Machine-learning estimates for possibly hypothetical materials (not simulated directly).

1. titanium zinc nickel antimonide Ti₁₃Zn₃NiSb₈ (space group C2/m, no. 12): ML-DFT-r2SCAN Debye temperature from the mean phonon frequency 340 K
2. Ba₂La₃Sb₃O₁₄ (space group R3̄m, no. 166): ML-DFT-r2SCAN Debye temperature from the mean phonon frequency 609 K
3. Ba₃Fe₃NbTh₂O₁₄ (space group P1̄, no. 2): ML-r2SCAN+U Debye temperature from the mean phonon frequency 576 K
4. ScGaGe (space group P63/mmc): ML-DFT-r2SCAN Debye temperature from the mean phonon frequency 307 K
5. BTl2P2 (space group P21/c): ML-DFT-r2SCAN Debye temperature from the mean phonon frequency 478 K
6. intermetallic Pt₃Tl₄ (space group Fd3̄m, no. 227): ML-DFT-r2SCAN Debye temperature from the mean phonon frequency 147 K
7. silver scandium tin selenide AgScSnSe₄ (space group Imma, no. 74): ML-r2SCAN+rVV10 Debye temperature from the mean phonon frequency 264 K
8. intermetallic HfNbMoIr (space group F4̄3m, no. 216): ML-DFT-r2SCAN Debye temperature from the mean phonon frequency 307 K
9. BeGeSi₃O₉ (space group P6̄c2, no. 188): ML-DFT-r2SCAN Debye temperature from the mean phonon frequency 1051 K
10. Ba₂PbO₄ (barium orthoplumbate) (space group Pbam, no. 55): ML-DFT-r2SCAN Debye temperature from the mean phonon frequency 442 K
11. HfZrCo2Ge2Pb4O14 (space group P-1): ML-r2SCAN+U Debye temperature from the mean phonon frequency 584 K
12. YAgTeS (space group P2₁, no. 4): ML-r2SCAN+rVV10 Debye temperature from the mean phonon frequency 257 K
13. ordered ZnAsSe₁.₅S₁.₅ (space group C2/m, no. 12): ML-r2SCAN+rVV10 Debye temperature from the mean phonon frequency 337 K
14. Ba₂SnO₄ (dibarium stannate) (space group Pbam, no. 55): ML-DFT-r2SCAN Debye temperature from the mean phonon frequency 500 K
15. zinc strontium cobalt fluoride ZnSrCoF₆ (space group P3̄1c, no. 163): ML-r2SCAN+U Debye temperature from the mean phonon frequency 458 K
16. intermetallic La₂YAg₂ (space group P2₁/m, no. 11): ML-DFT-r2SCAN Debye temperature from the mean phonon frequency 166 K
17. intermetallic Sc₂Tl₂In (space group P4/mbm, no. 127): ML-DFT-r2SCAN Debye temperature from the mean phonon frequency 210 K
18. GaZrO4 (space group P1): ML-DFT-r2SCAN Debye temperature from the mean phonon frequency 721 K
19. barium beryllium silicide BaBe₄Si₃ (space group P4/mmm, no. 123): ML-DFT-r2SCAN Debye temperature from the mean phonon frequency 629 K
20. intermetallic K₃BiNa₄ (space group Pmn2₁, no. 31): ML-DFT-r2SCAN Debye temperature from the mean phonon frequency 167 K
21. RaAs2IrPbO10 (space group P-1): ML-DFT-r2SCAN Debye temperature from the mean phonon frequency 694 K
22. GaAgSeBr5N2F5 (space group I4mm): ML-r2SCAN+rVV10 Debye temperature from the mean phonon frequency 469 K
23. ordered Cs₃SmTe₀.₅Se₂.₅ (space group Imm2, no. 44): ML-r2SCAN+rVV10 Debye temperature from the mean phonon frequency 160 K
24. Sr₄LaTeS₃ (space group P6₃/mmc, no. 194): ML-DFT-r2SCAN Debye temperature from the mean phonon frequency 261 K